Q: What does ML-r2SCAN+rVV10 with HSE06 band edges give for I4/mmm Cs2HgO2(001) on Fd-3m Si(100)?
A: The hole barrier from Cs2HgO2 into Si is -0.2 eV.

Task: estimate the ML-r2SCAN+rVV10 with HSE06 band edges result for MgGeAs2 (001) (I-42d) on top of WS2 (0001) (P6_3/mmc).
Answer: hole barrier from MgGeAs2 into WS2 0.2 eV

Task: estimate the ML-r2SCAN+rVV10 with HSE06 band edges result for P-3m1 Ho2O2Se(0001) on P-3m1 Pr2O3(0001) (remark: 4f levels left out).
Answer: hole barrier from Ho2O2Se into Pr2O3 2.1 eV

Q: What does ML-r2SCAN+rVV10 with HSE06 band edges give for R-3m Ba3Nb2O8(01-12) on P4/nmm LaCuOSe(102)?
A: The hole barrier from Ba3Nb2O8 into LaCuOSe is -3.4 eV.

Q: What does ML-r2SCAN+rVV10 with HSE06 band edges give for ThSe2 (100) (Pnma) on top of AlN (10-10) (P6_3mc)?
A: The hole barrier from ThSe2 into AlN is 1.2 eV.

Q: What does ML-r2SCAN+rVV10 with HSE06 band edges give for Fm-3m PbSe(110) on P-3m1 Pr2O2S(0001), fit 2 (remark: 4f levels left out)?
A: The hole barrier from PbSe into Pr2O2S is 1.4 eV.

Task: estimate the ML-r2SCAN+rVV10 with HSE06 band edges result for Si2N2O (110) (Cmc2_1) on top of Y2Si2O7 (110) (C2/m).
Answer: hole barrier from Si2N2O into Y2Si2O7 1.3 eV

Task: estimate the ML-r2SCAN+rVV10 with HSE06 band edges result for PrOI (001) (P4/nmm) on top of ZrSiO4 (110) (I4_1/amd) (remark: 4f levels left out).
Answer: hole barrier from PrOI into ZrSiO4 2.6 eV

Q: What does ML-r2SCAN+rVV10 with HSE06 band edges give for K3P (0001) (P6_3/mmc) on top of TiS2 (0001) (P-3m1)?
A: The hole barrier from K3P into TiS2 is 0.0 eV.

Task: estimate the ML-r2SCAN+rVV10 with HSE06 band edges result for SrMg2Bi2 (10-11) (P-3m1) on top of YN (100) (Fm-3m).
Answer: hole barrier from SrMg2Bi2 into YN 1.3 eV

Task: estimate the ML-r2SCAN+rVV10 with HSE06 band edges result for Xe (100) (Fm-3m) on top of InSe (0001) (P-6m2).
Answer: hole barrier from Xe into InSe -2.4 eV

Q: What does ML-r2SCAN+rVV10 with HSE06 band edges give for TiPtGe (100) (F-43m) on top of ZnRh2O4 (110) (Fd-3m)?
A: The hole barrier from TiPtGe into ZnRh2O4 is 1.1 eV.